According to ML-r²SCAN, Zn$_{2}$RhLa$_{8}$ in C2/m has an unscreened plasma frequency of 2.30 eV.
At the ML-r²SCAN level, PtB$_{6}$ in Pm-3m shows an unscreened plasma frequency of 4.71 eV.